To the reader: each result here is what a machine-learned model estimates the named functional would give, not a calculation or measurement. Some random noise has been added.

In this work, the bulk-to-interface segregation energy for a single Zn atom replacing Ge located at the Ge(110)/Ag boundary (remark: an idealized interface) at the ML-estimated r2SCAN level is about -0.3 eV.
Using ML-estimated r2SCAN, we find that the dopant segregation energy (best interface site relative to the semiconductor interior, negative if the interface is preferred) for substitutional C at the buried interface of Ir2Si-covered Ge(110) (remark: an idealized interface) is -0.7 eV.
The entry for the H interstitial at the buried interface of Ti2AlN-covered Si(110) (remark: an idealized interface) records the ML-estimated r2SCAN bulk-to-interface transfer energy (dopant energy at the best interface site minus that in the semiconductor) as -1.9 eV.
Estimated bulk-to-interface segregation energy for substitutional In located at the SiGe3(001)/a-Al0.7Ca0.3O1.35 boundary (remark: an idealized interface; a learned potential made the glass) (ML-estimated r2SCAN): -0.67 eV.
Here the interfacial segregation energy for Bi occupying one Si site where TiSi meets SiGe(001) (remark: an idealized interface) is given by ML-estimated r2SCAN as -1.28 eV.
Density functional theory with ML-estimated r2SCAN puts the interfacial segregation energy (energy at the preferred interface site, taking the semiconductor interior as zero) for an extra Sc atom between lattice sites at the a-TaYO4/Si(001) interface (remark: an idealized interface; a learned potential made the glass) at -3.4 eV.
The table lists the ML-estimated r2SCAN dopant segregation energy for Bi on the Si sublattice at the Si(001) face beneath a layer of ScAs (rock salt) (remark: an idealized interface) as about -1.2 eV.
